Machine-learning estimates, not calculations

bixbyite Sc2O3, Sc-site Y with an adjacent Sc vacancy, q = -3 by surrogate r2SCAN => energy barrier for diffusion (excluding formation) 2.66 eV
ZrO2, B(i) in the -1 charge state, monoclinic by ML-estimated HSE06 => activation energy for migration 1.74 eV
Y3Al5O12, Te_O–V_O complex in charge state -2, garnet by estimated r2SCAN => kinetic barrier to long-range diffusion 4.2 eV
YF3 (Pnma), interstitial Pd atom, q = 0, orthorhombic by ML-r2SCAN => migration barrier 0.78 eV
germanium, interstitially diffusing Mo in the +2 charge state by estimated HSE06 => migration enthalpy 1.11 eV
Ti (P63/mmc), Ca migration by the vacancy mechanism, hcp, on Ti's site, paired with a vacancy of Ti by surrogate r2SCAN => migration enthalpy 0.97 eV
La2O3 (P-3m1), As_int carrying total charge +5, hexagonal by estimated HSE06 => hopping barrier for long-range diffusion 1.94 eV
SiC, Ba_i, q = +2, 3C by ML-r2SCAN => migration energy 2.31 eV
CaF2, interstitially diffusing Ga [+1], fluorite-type by ML-estimated r2SCAN => migration barrier 1.17 eV
SnO2, Zr interstitial in charge state +2, rutile by estimated r2SCAN => migration barrier 1.51 eV
InP, +1 state of Ru(i), zinc-blende by ML-predicted r2SCAN => kinetic barrier to long-range diffusion 0.84 eV
GaP (F-43m), interstitial Au diffusion, zinc-blende, charge +1 by ML-r2SCAN => activation energy for migration 0.51 eV
zinc-blende BAs, Hf on B moving with a neighbouring V_B [-1] by surrogate r2SCAN => migration enthalpy 3.59 eV
ZnS (F-43m), Sb(Zn) diffusing via V(Zn) with charge +1, zinc-blende by estimated HSE06 => migration barrier 1.94 eV
LiTaO3 (R3c), Fe on interstitial sites with charge +3, rhombohedral by ML-estimated r2SCAN => rate-limiting migration barrier 2.13 eV
wurtzite ZnO, Sn_Zn + V_Zn complex with charge -2 by ML-estimated r2SCAN => long-range migration barrier 1.41 eV
rutile TiO2, interstitial H atom carrying total charge -1 by ML-predicted r2SCAN => migration energy 0.85 eV
BN (F-43m), vacancy-mediated iodine diffusion, zinc-blende, on N's site, paired with a vacancy of N, charge +3 by surrogate r2SCAN => diffusion barrier 6.4 eV
BeO (P63mc), O-site C with an adjacent O vacancy in charge state 0, wurtzite by ML-estimated HSE06 => long-range migration barrier 3.25 eV
diamond, +1 state of Re_C–V_C pair by ML-predicted r2SCAN => migration barrier 8.63 eV
Al2O3, +2 state of diffusing Mn interstitials, corundum by surrogate r2SCAN => migration barrier 3.5 eV
CdTe, -1 state of Y substituting Cd and migrating via a Cd vacancy, zinc-blende by surrogate HSE06 => activation energy for migration 1.34 eV
GaSb (F-43m), Pd_i in the 0 charge state, zinc-blende by ML-estimated HSE06 => energy barrier for diffusion (excluding formation) 0.32 eV
β-Ga2O3, Au on interstitial sites in charge state +2 by ML-HSE06 => long-range migration barrier 0.71 eV
ZnSe (F-43m), +1 state of diffusing W interstitials, zinc-blende by ML-r2SCAN => energy barrier for diffusion (excluding formation) 1.04 eV
Si3N4 (P63/m), Sn interstitial in charge state +4, β-phase by surrogate r2SCAN => migration barrier 0.47 eV
HfO2 (P21/c), Ba(Hf) diffusing via V(Hf) with charge -6, monoclinic by ML-estimated r2SCAN => long-range migration barrier 3.22 eV
Ag (Fm-3m), Bi_Ag + V_Ag complex, fcc by ML-r2SCAN => activation energy for migration 0.72 eV
GaN (P63mc), vacancy-mediated iron diffusion, wurtzite, on Ga's site, paired with a vacancy of Ga, charge -4 by ML-estimated r2SCAN => migration enthalpy 2.03 eV
CoSi2, Re_Si + V_Si complex, fluorite-type by surrogate r2SCAN => diffusion barrier 2.44 eV
zinc-blende GaAs, Ga-site Mn with an adjacent Ga vacancy, q = -4 by surrogate r2SCAN => diffusion barrier 1.94 eV
AlN, mobile interstitial C in the 0 charge state, wurtzite by estimated r2SCAN => kinetic barrier to long-range diffusion 1.72 eV